Formula, Space group, Method, m_e* [m_e]
C10H24Br6Rb2As2, P-1, ML-r²SCAN+rVV10, 2.54
cubic Eu₂MnSnO₆, "Fm3̄m, No. 225", ML-r²SCAN+U, 3.7
tetragonal InWNF₈, "P4̄b2, No. 117", ML-r²SCAN+U+rVV10, 16.7
CsLiBe2I6, P1, ML-r²SCAN+rVV10, 0.92
monoclinic Na₄Li₄CrRhF₁₄, "C2/m, No. 12", ML-r²SCAN+U, 11.0
rhombohedral MgAl₂Se₂S₂, "R3̄m, No. 166", ML-r²SCAN+rVV10, 0.40
triclinic Hf₄BiAsP₂O₁₄, "P1̄, No. 2", ML-DFT-r2SCAN, 2.15
ZnBe13S15, Cm, ML-DFT-r2SCAN, 0.72